# A fitted model's guesses for real and hypothetical materials (not first-principles results)

According to ML-r²SCAN+rVV10 with HSE06 band edges, Zn(0001) deposited on baddeleyite-type HfO2(111) has an electron barrier of 1.5 eV. At the ML-r²SCAN with HSE06's shift level, Si0.84Ba0.16O1.679N0.107 glass (remark: a learned potential made the glass; this method failed a lab check) shows a predicted Tauc gap of 6.1 eV. According to an ML model of the study of adsorption in HSE06+D4 (starting from r²SCAN's structures), the (0001) surface of Mo2Ga2N [P63/mmc] has an adsorption energy of C by HSE06+D4 of 2.6 eV. At the ML-DFT (r2SCAN) level, GaIrS3 [R-3, no. 148] shows a shear modulus of 45 GPa. According to ML-r²SCAN+rVV10, Al2P4Sr3 [Pnnm, no. 58] (remark: without LO-TO splitting) has a highest zone-center phonon frequency of 425 cm⁻¹. At the ML-HSE06+D3 level, AsCu3Mo3S3 [R-3, no. 148] shows a predicted band gap of 0.1 eV. According to ML-DFT (r2SCAN), C4UZr3 [I4/mmm, no. 139] has a predicted band gap of 0.0 eV. At the ML-DFT (r2SCAN) level, F8GaIn5 [I-4, no. 82] shows a predicted band gap of 2.4 eV. According to ML-r²SCAN, quasi-harmonic to first order, OsRe3Ru4Sc8Zn2 [P4/mmm, no. 123] has a mean linear thermal expansion at 300 K by r2SCAN of 8 10⁻⁶/K. At the ML-DFT (r2SCAN) level, the C impurity in Ir at T = 600 K shows a free energy of segregation to grain boundaries of -1.2 eV. According to ML-r²SCAN+rVV10 with HSE06 band edges, ZrNCl monolayer on a Cu(111) electrode (remark: this method failed a lab check) has an electron barrier of 0.2 eV. According to ML-r²SCAN+rVV10 with HSE06 band edges, an aluminum antisite on the selenium site in AgAlSe2 [I-42d, no. 122] (remark: further charges may be stable) has a transition level above valence band (0/-1) of 1.7 eV. According to ML-r²SCAN+rVV10, the (311) surface of Y2Sc2Se3S3 [P222] (from the bulk band edges) has an ionization potential of 5.7 eV. At the ML-r²SCAN+rVV10 level, Cl7Cs3Ta [P4/mbm, no. 127] shows a predicted band gap of 0.5 eV. At the ML-r²SCAN with HSE06 band edges level, Sm on Rh's site in SmRhO3 [R-3c] (in the growth that favours it most) (remark: further charges may be stable) shows a formation energy with Fermi level in mid gap of 1.8 eV. According to ML-DFT (r2SCAN), a (001)-oriented CaGa6Zn surface [P4/mmm, no. 123] has a work function of 3.7 eV.